Surrogate-model predictions

Interstitial Ru diffusion in TiO2 (P42/mnm) (rutile, charge +3) was studied in ML-predicted r2SCAN, where its migration energy equals 1.96 eV.
Within ML-predicted HSE06, Sb on Ge's site next to Ti on Ge's site in rutile GeO2 (P42/mnm) is found to have a binding energy of the neutral pair of 0.05 eV.
Hf in interstitial configuration [+2] in LiTaO3 (R3c) (rhombohedral) was studied in ML-r2SCAN, where its activation energy for migration equals 1.71 eV.
Within ML-predicted HSE06, a single Sn atom replacing Ga as a nearest neighbour of an extra Li atom between lattice sites in zinc-blende GaAs (F-43m) (remark: shallow levels aren't counted) is found to have a ε(+2/0) above the valence band maximum of 1.21 eV.
Se on interstitial sites with charge -2 in Hf0.5Zr0.5O2 in hafnia's polar orthorhombic form, with Hf and Zr in alternate (001) planes was studied in ML-HSE06, where its diffusion barrier equals 1.16 eV.
Bi on C's site next to interstitial H in 4H-SiC was studied in ML-HSE06, where its binding energy for Bi_C(+1) + H_i(-1) → Bi_C–H_i(0) equals 1.12 eV.
Within ML-estimated HSE06, C on Ga's site next to Nb on Ga's site in wurtzite GaN is found to have a binding energy (positive if they attract) (C_Ga(+1) + Nb_Ga(0) → C_Ga–Nb_Ga(+1)) of 0.81 eV.
Within ML-predicted HSE06, a nearest-neighbor pair of an yttrium atom occupying an aluminum site and tantalum on the aluminum site in corundum (Al2O3) is found to have a binding energy of the pair in charge state -3 of 0.82 eV.
Within estimated HSE06, an Ag_Ga substitution next to Be at a Ga site in β-Ga2O3 is found to have a binding energy in the neutral charge state of 0.73 eV.
Within ML-estimated r2SCAN, tin migration by the interstitial mechanism in Y3Al5O12 (Ia-3d) (garnet, charge 0) is found to have an activation energy for migration of 0.71 eV.
As on Ca's site next to interstitial Ni in fluorite CaF2 was studied in estimated HSE06 (remark: shallow levels aren't counted), where its transition level for +1/0 relative to the VBM equals 5.36 eV.
Within surrogate HSE06, the Re_Al-Zn_Al complex in wurtzite AlN (remark: shallow levels aren't counted) is found to have a position of the +1/0 level above the VBM of 2.66 eV.
Within ML-estimated HSE06, a single Si atom replacing In paired with a single Be atom replacing In at nearest-neighbour distance in bixbyite In2O3 is found to have a complex binding energy with E_F at mid-gap of 0.64 eV.
Substitutional C on the Se site in the first coordination shell of one Cr atom in an interstitial position in cubic ZnSe was studied in estimated HSE06, where its binding energy (positive if they attract) (C_Se(-1) + Cr_i(+1) → C_Se–Cr_i(0)) equals 1.99 eV.
Within ML-HSE06, Mg on Si's site next to interstitial F in silicon (remark: shallow levels aren't counted) is found to have a distance of the 0/-1 level below the conduction band of 0.61 eV.
Mn interstitial with charge +1 in HfSiO4 (I41/amd) (zircon-type) was studied in ML-r2SCAN, where its kinetic barrier to long-range diffusion equals 0.61 eV.